{"compound": "Cs₃O₄V", "space_group": "P2₁3", "system": "(1 1 0) facet", "method": "ML-r2SCAN+rVV10", "ionization potential (IP) [eV]": 4.26}
{"compound": "MgP₂", "space_group": "Pna2₁", "system": "(1 0 0) facet", "method": "ML-r2SCAN", "ionization potential (IP) [eV]": 4.62}